The ML-estimated Young's modulus characteristic of the zirconium niobium carbide Zr$_{0.22}$Nb$_{0.78}$C is 478 GPa.
Subject: Ti0.8Zr0.2B1.97 ML-estimated polycrystalline Young's modulus
Hi, the value is 565 gigapascals.
fwiw the ML-estimated elastic modulus of the zirconium gallium carbide Zr$_3$GaC$_2$ is 250 GPa
Sample: intermetallic CrCoPd. Known ML-estimated tensile modulus: 210 GPa.